Approximate values: calculated results with some random noise added.

What does approximate r²SCAN give for the upper bound on the migration barrier (in all three dimensions) of Br migration by the interstitial mechanism in SnO (P4/nmm, tetragonal, charge -1) (remark: The lowest form's or the saddle's largest moves, in the smaller cell and then in HSE06, add up to over 0.8 Å, so HSE06's value is less sure)? about 1.09 eV.
The approximate r²SCAN upper bound on the migration barrier (within the (0 1 0) plane) for Be_i diffusion in ordered ferroelectric Hf0.5Zr0.5O2 (charge state +2) is about 0.75 eV.
We consider Cu migration by the interstitial mechanism in La2O3 (P-3m1, hexagonal, charge +2, unpaired electrons: 1) (remark: The lowest form's or the saddle's largest moves, in the smaller cell and then in HSE06, add up to over 0.8 Å, so HSE06's value is less sure), for which the approximate r²SCAN upper bound on the migration barrier (in all three dimensions) is about 1.88 eV.
For the upper bound on the migration barrier (in all three dimensions) of Ni_i diffusion in α-quartz germanium(IV) oxide (charge state +1, unpaired electrons: 1), approximate r²SCAN yields about 0.9 eV.
For the upper bound on the migration barrier (in all three dimensions) for Pt migration by the interstitial mechanism in ZrO2 (P21/c, monoclinic, charge 0) (remark: The lowest form's or the saddle's largest moves, in the smaller cell and then in HSE06, add up to over 0.8 Å, so HSE06's value is less sure), the approximate r²SCAN value is 2.86 eV.
Estimated upper bound on the migration barrier (in all three dimensions) for C migration by the interstitial mechanism in InGaAs2 (P-4m2, ordered zinc-blende, charge +2) (approximate r²SCAN): 1.32 eV.
If approximate r²SCAN is used for vacancy-assisted diffusion of substitutional fluorine on nitrogen sites in WC-type tantalum(III) nitride, the resulting upper bound on the migration barrier (in all three dimensions) is about 6.03 eV.
